The following values are all machine-learning estimates of the named functional's results, rather than calculations or measurements. Some random noise has been added.

For the segregation energy (energy change on moving the dopant from inside the semiconductor to its most stable interface site) for indium on a host lattice site at the Au (fcc)/Ge(111) interface (remark: an idealized interface), the surrogate DFT-r2SCAN value is -0.7 eV.
In the case of interstitial scandium at the interface that SiGe(110) forms with V$_{5}$Si$_{3}$ (remark: an idealized interface), the best-site segregation energy (interface minus semiconductor interior) from surrogate DFT-r2SCAN is -2.59 eV.
Result for interstitial zinc located at the Ge(001)/Ti boundary (remark: an idealized interface), surrogate DFT-r2SCAN level, interfacial segregation energy: -2.70 eV.
The short answer is that the surrogate DFT-r2SCAN segregation energy (final minus initial energy as the dopant leaves the semiconductor interior for the best interface site) for the gold interstitial at the boundary between Ge(110) and a film of Pt (fcc) (remark: an idealized interface) is -1.7 eV.
Surrogate DFT-r2SCAN predicts the segregation energy (negative when the best interface site is more stable than a site inside the semiconductor) for ScAl$_{3}$ on SiGe(001) with substitutional gallium on the Si site at the interface (remark: an idealized interface) to be -0.7 eV.
